Predictions of a model fitted to DFT for materials that may not exist.

formula & symmetry & case & theory & result \\
\hline
Na2AgPO4 & I-42m & - & ML-r²SCAN & valence-band hole effective mass within the ab plane 2.1 mₑ \\
Ir6Rh5 & P1 & - & ML-r²SCAN & ω_p,max 6.5 eV \\
(110)-oriented BaAgScTe3 surface & Cmcm & from the bulk band edges & ML-HSE & electron affinity χ 3.6 eV \\
Ca8SnAs3Pt24 & C2/m & - & ML-r²SCAN & visible light transmission (VLT) through a 10 nm film 24 % \\